Estimates for ideal, clean interfaces

Task: estimate the ML-r2SCAN+rVV10 result for Fe4N(100) on Ti2AlC(0001).
Answer: W_sep 4.37 J/m2

Q: What does ML-r2SCAN+rVV10 give for rhombohedral MoS2(0001) on KNO3(11-20)?
A: The W_sep is 0.25 J/m2.

Task: estimate the ML-r2SCAN+rVV10 result for PtGe2(110) on VFeSb(100) (remark: this method failed a lab check: work of separation).
Answer: W_sep 2.27 J/m2

Q: What does ML-r2SCAN+rVV10 give for Pm-3m NdCd(111) on P63/mmc MoS2(0001) (remark: this method failed a lab check: work of separation)?
A: The W_sep is 1.53 J/m2.

Task: estimate the ML-r2SCAN+rVV10 result for P-6m2 NbN(10-12) on I4/mmm WSi2(001).
Answer: W_sep 4.05 J/m2

Q: What does ML-r2SCAN+rVV10 give for SiS2(010) on LiBr(100)?
A: The W_sep is 0.25 J/m2.

Q: What does ML-r2SCAN+rVV10 give for TaSi2(0001) on YP(100)?
A: The W_sep is 2.25 J/m2.

Q: What does ML-r2SCAN+rVV10 give for PdS2(001) on SiS2(010)?
A: The W_sep is 0.28 J/m2.

Task: estimate the ML-r2SCAN+rVV10 result for PdCoO2(0001) on Bi2Te2Se(0001) (remark: this method failed a lab check: work of separation).
Answer: W_sep 2.11 J/m2

Q: What does ML-r2SCAN+rVV10 give for Hf(10-10) on CaWO4(112) (remark: this method failed a lab check: work of separation)?
A: The W_sep is 2.39 J/m2.

Task: estimate the ML-r2SCAN+rVV10 result for Co2MnSn(110) on Ti(0001).
Answer: W_sep 4.49 J/m2

Task: estimate the ML-r2SCAN+rVV10 result for Al(100) on Cu3Sn(100).
Answer: W_sep 2.07 J/m2